ML-DFT-r2SCAN gives Mn2ZrAl (Fm-3m) a rms Fermi velocity of 3.97 ×10⁵ m/s.
ML-DFT-r2SCAN gives CaCu2Ga2 (P4/nmm) a cohesive energy of 3.44 eV/atom.
ML-DFT-r2SCAN predicts that Ag₅Ga₃Mn₅Ti₅Ta₂ (R3m) has a largest spin moment within a sphere of 3.05 μB.
ML-r²SCAN+U shifted to the HSE06 gap predicts that Sr2CdF6 (P42/mnm) has a refractive index at 589 nm of 1.43.
ML-DFT-r2SCAN gives Pu₃Sr₅O₁₂ (P6̄2m) a volume of 15.7 Å³/atom.
ML-DFT-r2SCAN gives Pt₆Ni₅Sb (Immm) a spin polarisation at Fermi level of -61 %.
ML-DFT-r2SCAN gives MgCu₈ (Immm) a reflectance (633 nm) of 81.1 %.
ML-DFT-r2SCAN gives CuAu₄Zr₂Ca (P4mm) a reflectance (450 nm) of 46.9 %.
ML-DFT-r2SCAN gives CaCu2Ga3 (P6/mmm) an absorption of a small sphere in water (700 to 1350 nm) of 4.17 μm²/μm³.
ML-DFT-PBEsol predicts that Cr₇N (P1̄) has a size of the spin polarisation at Fermi level of 1.4 %.
ML-DFT-r2SCAN gives FeMnSrN₂ (I4̄m2) a density of 5.48 g/cm³.
ML-DFT-r2SCAN predicts that Al₃LiC₂Se₂ (P4̄m2) has a largest longitudinal e of 0.14 C/m².
ML-DFT-r2SCAN predicts that NiTa₆Hf₃TmC₅ (P3̄m1) has a daylight through a 10 nm film of 28.3 %.
ML-DFT-r2SCAN gives Ca6Mn8Cu3Au3N12 (P-1) a mean sound speed of 3.10 km/s.
ML-DFT-r2SCAN predicts that Sn₅Ti₃ (Cmcm) has a formation energy with spin-orbit coupling of -0.21 eV/atom.
ML-r²SCAN + spin-orbit coupling predicts that SnAlF₇ (P31m) has a r2SCAN gap with the coupling of 5.24 eV.